Formula  Symmetry  Case  Method  Remark  Result
Na2Sn3Rh2WO13  P4/mmm, no. 123  -  ML-DFT-r2SCAN  -  hole mass 2.86 m₀
Mg4Sc5Al3S16  R-3m, no. 166  -  ML-r²SCAN+rVV10  -  heat of formation -1.80 eV per atom
CoNi5Al6  Cmmm  -  ML-DFT-r2SCAN  -  modulus of rigidity 92 GPa
Au5PtInSi2  P212121, no. 19  (230) face  ML-DFT-r2SCAN  -  energy of fluorine adsorption with the regularized-restored SCAN (r²SCAN) functional -1.29 eV
Hf0.62Sc0.38O1.12N0.46 glass  -  -  ML-DFT-r2SCAN  a learned potential made the glass  low-frequency dielectric constant 22.9
In0.1875Ga0.8125As/InP on In0.1875Ga0.8125As(110)  -  -  ML-HSE06 with spin–orbit coupling  this method failed a lab check  valence band lineup (In0.1875Ga0.8125As measured from InP) 0.31 eV
BeScAlTiO6  P212121, no. 19  -  ML-DFT-r2SCAN  -  bulk elastic modulus 203 GPa
Hf2GaMg6  P-3m1, no. 164  -  ML-DFT-r2SCAN  -  unscreened plasma frequency 3.80 eV
AgMg2InTe4  I-42m, no. 121  -  ML-DFT-r2SCAN  -  isotope-pure κph at T = 300 K, averaged over directions (BTE, r2SCAN) 2.87 W/(m K)
Zr0.83Si0.13Sc0.04O1.44N0.36 glass  -  -  ML-r²SCAN with HSE06's shift  a learned potential made the glass; this method failed a lab check  estimated Tauc optical gap 3.79 eV
Zn2NiRu2Al  Cmcm, no. 63  (112) face  ML-RPBE  -  DFT-RPBE adsorption energy E_ads of N -0.38 eV
Ge23As34Se13S30 glass (at.%)  -  -  ML-DFT-r2SCAN  a learned potential made the glass  low-frequency dielectric constant 10.8
scandium(III) selenide (Sc2Se3)  C2/m, no. 12  cobalt-on-scandium substitution (CoSc)  ML-r²SCAN with HSE06 band edges  further charges may be stable  ε(−/0) − Ev 0.48 eV
rankinite (tricalcium disilicate)  -  hydrogen interstitial (H_i)  an ML model of the study of a defect (r²SCAN, against HSE06's band edges)  further charges may be stable  mid-gap defect formation energy in the most favourable chemical-potential limit 1.16 eV
Ba2ZrS4  I4/mmm  -  ML-DFT-HSE06  -  ion-clamped dielectric constant 6.10
BaMoO3  R-3, no. 148  V_Ba migration, ion charge: 2, path: the easiest  ML-r²SCAN on a learned potential's paths  -  activation energy for migration 1.70 eV
Ba3Ca2CuAu3  P-3m1, no. 164  -  ML-DFT-r2SCAN  -  modulus of rigidity 10.7 GPa
ZnCd3Te4  P-43m, no. 215  V_Cd migration, ion charge: 2, path: the easiest  ML-r²SCAN+rVV10 on a learned potential's paths  -  activation energy for migration 1.01 eV
scandium oxide (Sc2O3)  C2/m, no. 12  yttrium-on-scandium substitution (YSc)  ML-r²SCAN with HSE06 band edges  further charges may be stable  ε(−/0) − Ev 5.38 eV
PdTe2/1L-PdSe2  -  -  ML-r²SCAN+rVV10  -  unrelaxed work of adhesion 0.30 J m-2
CaCuSeF  P4/nmm, no. 129  antisite selenium on the fluorine sublattice (SeF)  ML-DFT-HSE06  further charges may be stable  ε(−/0) − Ev 0.21 eV
SnO2–Ga2O3–SiO2 glass (88.3 mol% SnO2, 6.4 mol% Ga2O3, 5.3 mol% SiO2)  -  -  ML-r²SCAN with HSE06's shift  a learned potential made the glass; this method failed a lab check  estimated Tauc optical gap 2.34 eV
Ba3SmIr2O9  C2/c, no. 15  (001) face  ML-DFT-r2SCAN  -  electron work function 2.49 eV
tetragonal CuGaS2 (110) with an orthorhombic Pd2B (101) overlayer  -  -  ML-r²SCAN+rVV10 with HSE06 band edges  this method failed a lab check  Schottky barrier to the conduction band 1.24 eV
junction between InGaAs (In fraction 0.75) and GaAsSb (Sb fraction 0.3125) grown on AlAs0.25Sb0.75(001)  -  -  ML-HSE06 with spin–orbit coupling  this method failed a lab check  valence band lineup (In0.75Ga0.25As measured from GaAs0.6875Sb0.3125) -0.37 eV
(Al2O3)0.527(SiO2)0.321(HfO2)0.153 glass  -  -  ML-r²SCAN with HSE06's shift  a learned potential made the glass; this method failed a lab check  estimated Tauc optical gap 6.09 eV
Ca10Mg2HgTe17  P3, no. 143  -  ML-DFT-r2SCAN  -  ion-clamped dielectric constant 8.5
Cu2ZnGeSe2S2  Pmn21  Zn vacancy  ML-r²SCAN with HSE06 band edges  further charges may be stable  ε(−/0) − Ev 0.02 eV
MgZrCl6  P-31c, no. 163  -  ML-r²SCAN+rVV10  -  bulk elastic modulus 16.1 GPa
Lu2Se2S  Cmc21, no. 36  -  ML-r²SCAN and r²SCAN+rVV10  -  static dielectric constant κ 14.4
Ir/O-terminated diamond (110) Schottky contact  -  -  ML-r²SCAN with HSE06 band edges  this method failed a lab check  Schottky barrier to the conduction band 3.23 eV
Si14As30Te56 glass (at.%)  -  -  ML-DFT-HSE06  a learned potential made the glass  estimated gap without tail states 1.53 eV